Approximate values: calculated results with some random noise added.

For substitutional tellurium in diamond cubic Si (Fd-3m, no. 227), we find the approximate HSE06 (1+/2+) charge transition level below the CBM to be 0.27 eV.
Based on approximate HSE06, the E$_{bind}$ (neutral pair from neutral constituents, positive = bound) for Si on Hf's site next to Ta on Hf's site in monoclinic HfO2 (P21/c) is estimated at about 0.63 eV.
In the case of O on C's site next to P on Si's site in 4H-SiC (P63mc), the E$_{bind}$ (Fermi level in the middle of the gap, positive = bound) from approximate HSE06 is 0.09 eV.
Applied to As_i in the a-Ti$_{0.50}$Si$_{0.50}$ layer of a contact to Si (site 3, coordination 4 Ti + 4 Si, sample 17), approximate r2SCAN (VASP, relaxed, k points: 4) gives the E$_{seg}$ (bulk → site) as -0.37 eV.
If you need the hole barrier from GaAs$_{0.375}$Sb$_{0.625}$ into GaAs$_{0.5}$Sb$_{0.5}$ for a GaAs$_{1-x}$Sb$_{x}$ (x = 0.625)/GaAs$_{1-x}$Sb$_{x}$ (x = 0.5) heterostructure (substrate: InP(110)), approximate HSE06 + SOC gives 0.09 eV.
The approximate HSE06 data give the E$_{bind}$ (($\mathrm{Mg_{Si}}$–$\mathrm{O_{i}}$)′′ from $\mathrm{Mg_{Si}}$′′ + $\mathrm{O_{i}}^{×}$, positive = bound) for Mg on Si's site next to interstitial O in 4H-SiC (P63mc) as 0.24 eV.
What does approximate HSE06 + SOC give for the hole barrier from InP into In$_{0.375}$Ga$_{0.625}$As of an InP/In$_{x}$Ga$_{1-x}$As (x = 0.375) heterostructure (substrate: InP(110))? -0.50 eV.
Entry for nitrogen at the oxygen position next to carbon at the aluminum position in corundum (Al$_{2}$O$_{3}$): approximate HSE06 metastable (1+/2+) charge transition level above the VBM = about 1.36 eV.
Approximate r²SCAN predicts the impurity energy at the interface relative to the Si interior for interstitial Cu at the Si/Si$_{0.75}$Ge$_{0.25}$(001) interface (0.83×10¹⁴ per cm²) (remark: the alloy is an ordered stand-in) to be about -0.03 eV.
The value we adopt for the approximate r2SCAN with HSE06 band edges Schottky barrier to the valence band of the 4H-SiC (0001)–Er$_{3}$Si$_{5}$ interface (remark: this method failed its lab check; 4f levels left out) is about 1.58 eV.
Turning to the rhombohedral AlF$_{3}$ (01-12)/cubic PbSe (100) interface, the approximate r2SCAN+rVV10 with HSE06 band edges electron barrier from PbSe into AlF$_{3}$ amounts to about 0.83 eV.
For the Schottky barrier to the valence band for the 3C-SiC (001)–VIr$_{3}$ interface (remark: this method failed its lab check), the approximate r2SCAN with HSE06 band edges value is about 1.22 eV.
Here the energy for Si-site substitution in the third atomic layer of Si with respect to the main interfacial site for the Si$_{0.5}$Ge$_{0.5}$/Si(111) heterojunction with Tl on an interfacial Ge or Si site (1.95×10¹⁴ per cm²) (remark: the alloy is an ordered stand-in) is given by approximate r²SCAN as 0.21 eV.
